1. CuAu(101) on Al2SiO5(001) (andalusite structure): ML-r2SCAN+rVV10 (remark: this method failed a lab check) interfacial work of separation 0.8 J m⁻²
2. LaSe (P63/mmc), (10-10) surface: ML-r2SCAN+rVV10 work function 3.0 eV
3. LuScGeI2 (P-43m): ML-r2SCAN+D4 predicted electronic band gap 0.3 eV
4. tetragonal ScVO4 (100)/hexagonal GaS (0001) interface: ML-r2SCAN+rVV10 with HSE06 band edges VBM of ScVO4 relative to GaS -2.7 eV
5. Sr2Ta2O7 (Imma): ML-DFT-r2SCAN (remark: without LO-TO splitting) highest optical phonon frequency at Γ 893 1/cm
6. melt-quenched amorphous Si0.95Ba0.05O0.98N0.65: ML-DFT-r2SCAN (remark: a learned potential made the glass) static relative permittivity 6.3
7. Zr3PbC (Pnma), (100) surface: ML-r2SCAN+rVV10 work function 3.1 eV
8. LiEu4B3N6 (Im-3m), neutral Li vacancy, Li-rich: ML-DFT-r2SCAN formation enthalpy 1.0 eV
9. LiYF4 (101) (scheelite type) covered by Rh (111): ML-r2SCAN+rVV10 with HSE06 band edges n-type Schottky barrier height 4.6 eV
10. Hf2Ta6Si8BIr16 (Fm-3m): ML-DFT-r2SCAN (remark: without LO-TO splitting) highest optical phonon frequency at Γ 484 1/cm
11. ScIn3N4 (Cm), In and Sc on each other's sites, charge: 0: ML-DFT-r2SCAN ΔE for site exchange of a nearby atom pair -0.4 eV
12. K3Tm3ZrS8 (R-3m): ML-r2SCAN+rVV10 (remark: 4f levels left out) predicted electronic band gap 2.2 eV
13. Te2S (Pmc21): ML-r2SCAN+rVV10 and HSE06 static dielectric constant ε0 51
14. Rb3CaMg2F9 (P-3m1): ML-DFT-r2SCAN average electron effective mass 0.5 mₑ
15. Zn3AsPO8 (C2/c), at 300 K: ML-DFT-r2SCAN κL (isotopically pure) 2.1 W/(m K)
16. CsPbIO6 (P6322), (10-12) surface, from the bulk band edges: ML-DFT-HSE06 valence band maximum below the vacuum level 8.2 eV